Estimates, from a fitted model

SrH$_2$O$_2$ displays an ML-estimated elastic constant C11 of 100 GPa.
Eu2Pd2O7 displays an ML-estimated Debye temperature Θ_D of 381 kelvin.
Tb2CuS4 displays an ML-estimated high-frequency dielectric constant of 7.3.
K$_3$NaSr$_2$Se$_5$ displays an ML-estimated band gap of 3.04 electron volts.
SnTl$_2$BaSe$_4$ displays an ML-estimated band gap of 1.08 electron volts.
CaClMgO$_4$V displays an ML-estimated atomic volume Ω of 14.53 Å³.
Li$_{0.3}$TaS$_{1.56}$O$_{0.44}$ displays an ML-estimated Debye temperature Θ_D of 297 kelvin.
Y4MnS6O displays an ML-estimated highest zone-centre phonon frequency of 410 cm^-1.
CeRb$_3$I$_6$ displays an ML-estimated melting point of 1078 K.
NaRuSi$_2$S$_6$ displays an ML-estimated bulk modulus B of 47.8 GPa.
CuAl$_4$MnCa$_2$C$_5$ displays an ML-estimated Debye temperature Θ_D of 632 kelvin.
Cr1.24Fe0.76O3 displays an ML-estimated thermal conductivity of 9.3 W m⁻¹ K⁻¹.